La14Y8Al24Au [P-3] was studied in ML-r2SCAN, where its plasma energy ħω_p equals 1.66 eV.